Properties predicted by machine learning for materials that may not exist (not first-principles results):

[ML-r²SCAN] LaRhAl4Si2 (R-3m): shear modulus G = 55 GPa
[ML-r²SCAN] Pt2Al3Si (#51): shear modulus G = 46.5 GPa
[ML-r²SCAN+U] Sr2FeCrO5 (Pmc21): shear modulus G = 69 GPa
[ML-r²SCAN+rVV10] Sr3B2S6 (#167): shear modulus G = 16.1 GPa